Within ML-r2SCAN+rVV10 with HSE06 band edges, a half-Heusler YPtSb(110)/tetragonal CuInSe2(110) stack is found to have a hole barrier from the film into the substrate of 0.97 eV.
Ba6Ta4Ti4BN10 (space group R3m) was studied in ML-r2SCAN, where its predicted bandgap equals 0.00 eV.
Within ML-r2SCAN+rVV10 on a learned potential's paths, Sb migration by the interstitial mechanism in SnAsSb3 (space group R3m) (path: the easiest) is found to have a diffusion energy barrier of 0.29 eV.
Zr3Sc3TaTi9N4 (space group I4mm) was studied in ML-r2SCAN+rVV10, where its B0 equals 136 GPa.
LiC (space group Pnma) was studied in ML-r2SCAN, where its B0 equals 47.7 GPa.
the La3AgSiS7 (11-20) surface (space group P63) was studied in ML-r2SCAN, where its surface energy σ equals 0.77 J/m^2.
Within ML-r2SCAN, ordered Sr0.5Ca0.5CuTe4As2 (space group R-3m) is found to have a shear modulus of 18.0 GPa.
Within ML-HSE06, the (101) surface of CdHg3O8 (space group C2/m) (from the bulk band edges) is found to have an E_vac − E_VBM of 7.06 eV.
ScZr2Ga4 (space group I4/mmm) was studied in ML-r2SCAN, where its predicted bandgap equals 0.00 eV.
Within ML-r2SCAN, a neutral N vacancy in Cr3CN2 (space group P-62m) (N-rich) is found to have an E_f of 2.10 eV.
Within ML-r2SCAN, Zr2AuZn2 (space group C2/c) is found to have a predicted bandgap of 0.00 eV.
the Si0.125Ge0.875/Al0.1875Ga0.8125As0.125P0.875 interface, strained to Ge (110) was studied in ML-HSE06 + spin-orbit coupling (remark: this method failed a lab check), where its hole barrier from the first layer into the second layer equals 0.91 eV.
Within ML-r2SCAN+rVV10, amorphous lutetium oxynitride (LuO0.061N0.959) (remark: a learned potential made the glass) is found to have a gravimetric density of 10.17 g/cm^3.
Within ML-r2SCAN, the (001) surface of Ba2Mg4Al3Rh3O18 (space group I-4m2) is found to have an E_vac − EF of 4.47 eV.
ErRuSi (space group Pmmn) was studied in ML-r2SCAN, where its shear modulus equals 63 GPa.
Within ML-r2SCAN+rVV10, amorphous Te0.43S0.39Al0.11As0.07 (remark: a learned potential made the glass) is found to have an energy of formation of -0.23 eV atom⁻¹.
Within ML-r2SCAN+rVV10, amorphous Se0.69As0.25Sb0.06 (remark: a learned potential made the glass) is found to have a gravimetric density of 4.51 g/cm^3.
Within ML-r2SCAN+rVV10, SrSbSe2F (space group Pca21) is found to have a ΔEf of -1.91 eV atom⁻¹.
Within ML-r2SCAN+rVV10 with HSE06 band edges, Fm-3m PrH2(111) on Pnma GeSe(001), fit 3 (remark: this method failed a lab check; 4f levels left out) is found to have an n-SBH of 0.58 eV.
Ag(001) deposited on WC-terminated ζ-Fe2N-type W2C(110) was studied in ML-r2SCAN+rVV10 (remark: this method failed a lab check), where its ideal work of separation equals 2.44 J/m^2.
KCu2H3S2O10 (space group C2/m) was studied in ML-HSE06, where its electronic contribution to the dielectric constant equals 2.73.
the TiN–GaP(110) interface was studied in ML-r2SCAN with HSE06 band edges (remark: this method failed a lab check), where its n-SBH equals 1.14 eV.
the GaAs/AlAs0.1875Sb0.8125 interface, strained to InP (001) was studied in ML-HSE06 + spin-orbit coupling (remark: this method failed a lab check), where its electron barrier from the first layer into the second layer equals 0.63 eV.
Pt(111) deposited on scheelite-type LiYF4(112) was studied in ML-r2SCAN+rVV10 with HSE06 band edges, where its n-SBH equals 5.24 eV.